yeah InKGe2O6 has an ML-estimated C11 of 163 GPa